- TaVO5 (P212121), V vacancy, in the growth that favours it most: ML-r2SCAN with HSE06 band edges (remark: further charges may be stable) formation energy ΔE_f with the Fermi level at the center of the bandgap 5.74 eV
- amorphous Sn39In36Zn25 oxide: ML-r2SCAN+rVV10 (remark: a learned potential made the glass) Young's modulus of elasticity 114 GPa
- scandium yttrium aluminum oxynitride glass (Y/(Sc+Y+Al) = 0.26, Al/(Sc+Y+Al) = 0.25, N/(N+O) = 0.19): ML-r²SCAN (remark: a learned potential made the glass) energy of formation (E_form) -3.05 eV atom⁻¹
- 1L-WSi₂N₄/Td-MoTe₂: ML-r2SCAN+rVV10 unrelaxed work of separation W_sep 0.27 J m⁻²
- CrGa₅Ru₆ (Immm), Cr vacancy hopping, path: the easiest: ML-r2SCAN on a learned potential's paths E_mig 2.52 eV
- Ag₁₁Al₄Ca₅Mo (P4₂/mcm): ML-r²SCAN E_form -0.18 eV atom⁻¹
- H₅W₇C₇N₂F₅ (Pc): ML-r2SCAN+rVV10 average electron effective mass 0.86 m0
- TaTl on amorphous SiO2: ML-r²SCAN (remark: a learned potential made the glass; this method failed a lab check) effective gate work function φ_m,eff 3.94 eV
- ScZr4N4 (I4/m), neutral N vacancy, N-rich: ML-r²SCAN formation enthalpy 4.05 eV
- YScCr2O6 (R3), (0001) surface: ML-r²SCAN γ_surf 1.57 J m⁻²
- magnesium silicon tantalum oxynitride glass (Si/(Mg+Si+Ta) = 0.3, Ta/(Mg+Si+Ta) = 0.15, N/(N+O) = 0.35): ML-HSE (remark: a learned potential made the glass) estimated electronic band gap taking tail states into account 3.90 eV
- Hf₀.₇₃B₀.₁₃Al₀.₁₄O₁.₈₇ glass: ML-r2SCAN+rVV10 (remark: a learned potential made the glass) formation energy relative to the pure elements -3.53 eV atom⁻¹
- film of TaO₂(100) [P4₂/mnm] on AuSn(101̄1) [P6₃/mmc]: ML-r2SCAN+rVV10 (remark: this method failed a lab check) interface separation energy 0.86 J m⁻²
- GaSb(110)–In interface: ML-r²SCAN interfacial energy σ 0.25 J m⁻²
- Cu₄Pd₃Y₁₆Zn₉ (P4/mmm): ML-r²SCAN estimated energy gap 0.00 eV
- Ta(110) on ScPO4(100) (zircon structure): ML-r2SCAN+rVV10 with HSE06 band edges E_c − E_F at the interface 1.90 eV